Machine-learning estimates, not calculations

Crystal, Functional, Remark, Work of separation [J/m²]
I4/mmm Gd2BiO2(101) on a Fm-3m Co2FeSi(111) substrate, ML-r2SCAN+rVV10, -, 2.24
P6/mmm TaB2(10-12) on Fm-3m CoSi2(110), ML-r2SCAN+rVV10, -, 3.55
P-4m2 InGaSb2(001) [zincblende (100)] on a F-43m InAs(100) substrate, ML-r2SCAN+rVV10, -, 1.93
C2/c Cu6Sn5(001) on an Im-3m V(100) substrate, ML-r2SCAN+rVV10, -, 3.43
Im-3m K(110) on an I4/mmm Na2HgO2(110) substrate, ML-r2SCAN+rVV10, this method failed a lab check: work of separation, 0.56
Im-3m W(110) on a Pnma CsPbBr3(010) substrate, ML-r2SCAN+rVV10, this method failed a lab check: work of separation, 1.26
Fm-3m LaTe(100) on Cmcm YGe(111), ML-r2SCAN+rVV10, -, 1.31
Fm-3m Co2MnGa(110) on a Pm-3m BaMoO3(110) substrate, ML-r2SCAN+rVV10, -, 2.06
Pnma Sb2Se3(100) on a P-3m1 La2O2S(01-11) substrate, ML-r2SCAN+rVV10, -, 0.37
YSi(010) covered by Ni(111), ML-r2SCAN+rVV10, "this method has passed no lab check, and failed one on pairs that react", 3.06
Pm-3m MgAg(111) on a Fm-3m Pd(111) substrate, ML-r2SCAN+rVV10, -, 3.25
Pnma PdGe(011) on Pm-3m BaZrO3(100), ML-r2SCAN+rVV10, this method failed a lab check: work of separation, 1.03
P213 PdGa(110) on Pa-3 PdAs2(110), ML-r2SCAN+rVV10, -, 2.08
Fm-3m Ca(100) on a Pm-3m K3OI(100) substrate, ML-r2SCAN+rVV10, this method failed a lab check: work of separation, 0.84
Pm-3m Pd3Sn(110) on an I-43m Li3NbO4(110) substrate, ML-r2SCAN+rVV10, this method failed a lab check: work of separation, 0.99
P-3m1 HfTe2(0001) on a Pnnm PtGe2(110) substrate, ML-r2SCAN+rVV10, -, 0.37
I4/mcm Ta2B(211) on an I4/mcm Ta2Ni(110) substrate, ML-r2SCAN+rVV10, -, 5.41
P4/mbm YB4(110) on an Im-3m V(100) substrate, ML-r2SCAN+rVV10, -, 4.5
HfGeO4(001) covered by Os(0001), ML-r2SCAN+rVV10, this method failed a lab check: a work of adhesion's change between two substrates, 1.74
P4/mmm CoPt(001) on a R-3m Bi2GeTe4(0001) substrate, ML-r2SCAN+rVV10, this method failed a lab check: work of separation, 2.05
Pbam Ru5Si3(110) on a F-43m InSb(110) substrate, ML-r2SCAN+rVV10, this method failed a lab check: work of separation, 2.42
P4/mbm V3B2(110) on a R-3m PtCoO2(0001) substrate, ML-r2SCAN+rVV10, -, 7.07
P6_3mc MoN(10-10) on a Fm-3m LiF(100) substrate, ML-r2SCAN+rVV10, this method failed a lab check: work of separation, 0.74
Pa-3 PtAs2(100) on a Fd-3m ZnGa2O4(100) substrate, ML-r2SCAN+rVV10, -, 1.65
P4/mmm TiAl(101) on an I4_1/amd WB(001) substrate, ML-r2SCAN+rVV10, -, 4.38
P63/mmc Ti3Al(10-10) on P6/mmm LaCu2(0001), ML-r2SCAN+rVV10, -, 3.28
R-3m Al4C3(0001) on R-3m KYS2(0001), ML-r2SCAN+rVV10, -, 0.26
Fm-3m K2Se(110) on a Fm-3m MgS(100) substrate, ML-r2SCAN+rVV10, -, 0.45
Fm-3m Pt(111) on a P6/mmm NbB2(10-11) substrate, ML-r2SCAN+rVV10, -, 4.03
Fddd TiSi2(010) on a P2/c YTaO4(001) substrate, ML-r2SCAN+rVV10, this method failed a lab check: work of separation, 1.08
P6_3/mmc Cd(10-10) on a Fm-3m NaI(100) substrate, ML-r2SCAN+rVV10, this method failed a lab check: work of separation, 0.27
P6_3/mmc NiSb(10-10) on a P4_2/m PdS(101) substrate, ML-r2SCAN+rVV10, this method failed a lab check: work of separation, 1.39